This document contains no calculations or measurements, only machine-learned estimates of what each named method would give. Some random noise has been added.

We report the surrogate r2SCAN+rVV10 relaxed interfacial work of separation for Cu(111) deposited over 13.7 O atoms per square nanometre on tugarinovite-type MoO2(010) (remark: this method has passed no lab check, and failed one on pairs that react) as 2.2 J/m2.
The short answer is that the surrogate r2SCAN+rVV10 work of separation for Ga(010) on WSi2(101) (molybdenum disilicide structure) with 9.9 atoms/nm² of N trapped beneath the film (remark: this method has passed no lab check, and failed one on pairs that react) is 2.0 J/m2.
Modelling RuAl(110) on ζ-Fe2N-type W2C(101) with H at 0.21 monolayer coverage trapped beneath the film (remark: this method has passed no lab check, and failed one on pairs that react) with surrogate r2SCAN+rVV10, one finds that the relaxed separation energy per unit area is 3.6 J/m2.
The surrogate r2SCAN result for the relaxed adhesion energy (work per area to split the interface, minimized over which surface keeps the impurity) of MoC(10-11) (tungsten carbide structure) covered first with O at a dose of 7.3e14 cm^-2 and then with In(101) (remark: not checked against measurements) is about 0.76 J/m².
Density functional theory with surrogate r2SCAN puts the separation energy per unit area (after relaxation, impurity kept on the side that minimizes the energy) for the TiAl(101)/HfO2(001) (tetragonal zirconia structure) stack with 6.5e14 atoms/cm² of C between the layers (remark: not checked against measurements) at 1.6 J/m2.
In this work, the relaxed adhesion energy (work per area to split the interface, minimized over which surface keeps the impurity) for the Ag(001)/anti-rutile-type Ti2N(101) junction incorporating B at a coverage of 1/2 ML (remark: not checked against measurements) at the surrogate r2SCAN level is 2.1 J/m2.
[surrogate r2SCAN] The relaxed work of separation (cost per unit area of detaching the film, with the impurity on the more favourable face) for the Pt(111)/IrO2(110) (rutile structure) interface with an amount of Al equivalent to 0.92 ML (remark: not checked against measurements) is 3.1 J/m².
The surrogate r2SCAN+rVV10 prediction for the relaxed adhesion energy (work per area to split the interface, minimized over which surface keeps the impurity) of an overlayer of Mo(110) on B-type pentoxide-type Nb2O5(111) with Si at 11.9 atoms per nm² at the buried interface (remark: this method failed a lab check: a work of adhesion's change between two substrates) is 1.05 J/m2.
With the surrogate r2SCAN+rVV10 functional, the interfacial work of separation for Ag(111) on tetragonal zirconia-type ZrO2(001) with O at a coverage of 0.39 ML where the two meet (remark: this method failed a lab check: a work of adhesion's change between two substrates) works out to 1.6 J/m².
System: the In(101)/C-ended W2C(110) (ζ-Fe2N structure) interface with 13.8 atoms/nm² of B (remark: this method has passed no lab check, and failed one on pairs that react); functional: surrogate r2SCAN+rVV10; work of separation after relaxation: 1.4 J/m².
